Estimated by a model fitted to DFT

Calculations on O migration by the interstitial mechanism in C (space group Fd-3m) (diamond-cubic, charge 0) with ML-estimated HSE06 yield a migration enthalpy of 3.48 eV.
With ML-HSE06, we obtain for the Sb-on-In substitution immediately neighbouring one C atom in place of a host P atom in ZB InP a binding energy (positive if they attract) (C_P(-1) + Sb_In(+1) → C_P–Sb_In(0)) of 0.56 eV.
With surrogate HSE06, we obtain for one F atom in place of a host O atom adjacent to one Ca atom in place of a host Sn atom in tetragonal rutile SnO2 a binding energy (positive if they attract) (Ca_Sn(0) + F_O(+1) → Ca_Sn–F_O(+1)) of 0.94 eV.
Calculations on a nearest-neighbor pair of the C vacancy and Pd in place of one C atom in 3C-SiC with ML-estimated HSE06 yield a pair binding energy at total charge +2 of 1.7 eV.
With ML-HSE06, we obtain for a single Co interstitial and K at an interstitial site on neighbouring sites in cubic Y2O3 (space group Ia-3) a complex binding energy with E_F at mid-gap of -0.16 eV.
With estimated HSE06, we obtain for the Nb_Mo-Te_S pair in bulk 2H-MoS2 a charge-neutral pair binding energy of 0 eV.
With estimated HSE06, we obtain for a nearest-neighbor pair of an extra, interstitial Be atom and Zr on the Hf site in monoclinic HfO2 a binding energy (positive if they attract) (between neutral defects) of 0.11 eV.
With ML-estimated HSE06, we obtain for O at a site normally held by As paired with a single Ni interstitial at nearest-neighbour distance in zinc-blende GaAs an energy gain upon O_As(-1) + Ni_i(0) → O_As–Ni_i(-1) of 0.65 eV.
Calculations on a vacancy on the Zn sublattice adjacent to substitutional Cu on the Zn site in ZnTe (space group F-43m) with ML-estimated HSE06 (remark: shallow levels aren't counted) yield a thermodynamic -2/-3 level above the valence band of 1.04 eV.
With ML-predicted HSE06, we obtain for lithium in place of one aluminum atom beside arsenic substituting for nitrogen in wurtzite AlN (space group P63mc) a binding energy (positive if they attract) (As_N(+1) + Li_Al(-1) → As_N–Li_Al(0)) of 2.79 eV.
With surrogate HSE06, we obtain for the Cd_Ga-W_Ga pair in wurtzite GaN a binding energy, neutral complex from neutral partners of 3.09 eV.
Calculations on S_int with charge +2 in Y3Al5O12 (space group Ia-3d) (garnet) with ML-r2SCAN yield a migration enthalpy of 1.21 eV.
Calculations on the nearest-neighbour pair of substitutional Ga on the Zr site and a single Na interstitial in monoclinic ZrO2 with ML-estimated HSE06 yield a binding energy associated with Ga_Zr(-1) + Na_i(+1) → Ga_Zr–Na_i(0) of 0.83 eV.
With surrogate HSE06, we obtain for a complex of a Nb_Al substitution and a Sc_Al substitution in θ-Al2O3 (remark: shallow levels aren't counted) a +2/+1 level relative to the VBM of 3.18 eV.
With surrogate HSE06, we obtain for As(i) with charge -1 in GeO2 (space group P42/mnm) (rutile) a kinetic barrier to long-range diffusion of 0.96 eV.
With ML-predicted HSE06, we obtain for a Si atom occupying a Hf site next to an extra, interstitial Na atom in Hf0.5Zr0.5O2 in hafnia's polar orthorhombic form, with Hf and Zr in alternate (001) planes a binding energy of the +1 complex of 0.82 eV.
Calculations on Cd on Si's site next to S on O's site in α-quartz SiO2 (space group P3221) with ML-estimated HSE06 yield a defect-pair binding energy for Cd_Si(+1) + S_O(+2) → Cd_Si–S_O(+3) of 6.4 eV.
With estimated HSE06, we obtain for a nearest-neighbor pair of tungsten in place of one hafnium atom and indium at a silicon site in hafnon, HfSiO4 a binding energy (positive if they attract) (In_Si(-1) + W_Hf(+2) → In_Si–W_Hf(+1)) of 1.14 eV.
With surrogate HSE06, we obtain for Li replacing a W atom paired with an O atom occupying a Se site in bulk 2H-WSe2 a binding energy in the neutral charge state of 0.81 eV.
With estimated HSE06, we obtain for the B vacancy paired with a K_i interstitial in hexagonal BN a fixed-charge binding energy for v_B(-2) + K_i(+1) → v_B–K_i(-1) of 5.18 eV.
Calculations on a complex of Ta occupying one Si site and As substituting for Si at nearest-neighbour separation in β-Si3N4 with ML-estimated HSE06 (remark: shallow levels aren't counted) yield a (+2/0) level measured from the valence band maximum of 2.56 eV.
Calculations on Zn on the Ga sublattice directly beside one Sr atom in place of a host Ga atom in InGaZnO4 (space group P2/m) (an ordered alloy) with ML-HSE06 yield an energy released by the reaction Sr_Ga(+1) + Zn_Ga(0) → Sr_Ga–Zn_Ga(+1) of 0.37 eV.
Calculations on interstitial Re diffusion in Ga2O3 (space group C2/m) (β-phase, charge +3) with estimated HSE06 yield a migration barrier of 1.49 eV.
With ML-HSE06, we obtain for N at a site normally held by O paired with Sn at a site normally held by Zr at nearest-neighbour distance in zircon (ZrSiO4) (remark: shallow levels aren't counted) a ε(+4/+3) above the valence band maximum of 1.07 eV.
Calculations on a complex of C on the Si site and Ca in place of one Si atom in orthorhombic Si2N2O with ML-HSE06 yield an energy released by the reaction C_Si(0) + Ca_Si(+1) → C_Si–Ca_Si(+1) of 1.54 eV.
Calculations on Y_Zn with a neighbouring V_Zn in charge state -1 in zinc-blende ZnS with ML-predicted HSE06 yield a long-range migration barrier of 1.59 eV.
Calculations on substitutional Sc on the Al site and Ti on the Al sublattice on neighbouring sites in rhombohedral LaAlO3 (space group R-3c) with surrogate HSE06 yield a binding energy (positive if they attract) (Sc_Al(+1) + Ti_Al(+1) → Sc_Al–Ti_Al(+2)) of -0.02 eV.
With surrogate HSE06, we obtain for the iron interstitial neighboring the vanadium interstitial in silicon-I (remark: shallow levels aren't counted) a (+/0) CTL above the VBM of 0.89 eV.
Calculations on the nearest-neighbour configuration of one C atom in an interstitial position and the Fe interstitial in wurtzite ZnO with ML-estimated HSE06 (remark: shallow levels aren't counted) yield a +2/+1 thermodynamic level below the CBM of 0.99 eV.
With surrogate HSE06, we obtain for a Na_Sn substitution beside Mn at a Sn site in tetragonal SnO a neutral complex dissociation energy of 0.6 eV.
Calculations on the Ca_Cd–V_Cd complex, q = -2 in CdTe (zinc-blende) with estimated HSE06 yield a migration energy of 1.32 eV.
With ML-predicted r2SCAN, we obtain for interstitially diffusing Ru in charge state +3 in TiO2 (rutile) a diffusion barrier of 1.83 eV.